Estimated by a model fitted to DFT

P4/mmm SrNb4O6(001) on P4/mmm NbIr(100) was studied in ML-estimated r2SCAN+rVV10, where its separation work equals 2.44 J m⁻². tetragonal Y$_2$BiO$_2$(101) on top of B2 ErMg(100) was studied in ML-estimated r2SCAN+rVV10, where its separation work equals 2.14 J m⁻². Within ML-estimated r2SCAN+rVV10, bcc Li(110) on top of orthorhombic CaAg(010) is found to have a separation work of 0.95 J m⁻². tetragonal CdZnTe$_2$(112) [zincblende (110)] on top of cubic BP(100) was studied in ML-estimated r2SCAN+rVV10, where its separation work equals 1.27 J m⁻². hexagonal Hf$_5$Al$_3$N(10-10) on top of hexagonal LaZn$_5$(10-10) was studied in ML-estimated r2SCAN+rVV10, where its separation work equals 2.8 J m⁻². orthorhombic SrBi$_2$Ta$_2$O$_9$(100) on top of cubic ZnS(100) was studied in ML-estimated r2SCAN+rVV10, where its separation work equals 1.49 J m⁻². L12 NbRh$_3$(110) on top of trigonal Si$_3$N$_4$(10-10) was studied in ML-estimated r2SCAN+rVV10 (remark: this method failed a lab check: work of separation), where its separation work equals 3.7 J m⁻². cubic Co$_2$MnGa(110) on top of tetragonal Sr$_2$TiO$_4$(001) was studied in ML-estimated r2SCAN+rVV10 (remark: this method failed a lab check: work of separation), where its separation work equals 1.26 J m⁻². CoAl(110) on C(110) (diamond structure) was studied in ML-estimated r2SCAN+rVV10 (remark: this method failed its lab check), where its ideal work of separation (W$_{sep}$) equals 4.72 J m⁻². Pm-3m LiTl(100) on Pnma PdGe(111) was studied in ML-estimated r2SCAN+rVV10, where its separation work equals 2.02 J m⁻². P63/mmc MnSb(10-10) on Fm-3m Ag(111) was studied in ML-estimated r2SCAN+rVV10, where its separation work equals 1.38 J m⁻². β′-TaRu(101) on top of face-centered cubic Ni(100) was studied in ML-estimated r2SCAN+rVV10, where its separation work equals 4.92 J m⁻². tetragonal YSi$_2$(103) on top of tetragonal AuI(001) was studied in ML-estimated r2SCAN+rVV10 (remark: this method failed a lab check: work of separation), where its separation work equals 0.28 J m⁻². cubic LaPb$_3$(110) on top of orthorhombic Sr$_2$Ta$_2$O$_7$(010) was studied in ML-estimated r2SCAN+rVV10 (remark: this method failed a lab check: work of separation), where its separation work equals 0.92 J m⁻². Pa-3 SrN2O6(100) on Pnma MoO3(100) was studied in ML-estimated r2SCAN+rVV10, where its separation work equals 0.23 J m⁻². Within ML-estimated r2SCAN+rVV10, Au(001) on MoN(10−10) (δ-MoN structure) (remark: this method has passed no lab check, and failed one on pairs that react) is found to have an ideal work of separation (W$_{sep}$) of 1.81 J m⁻².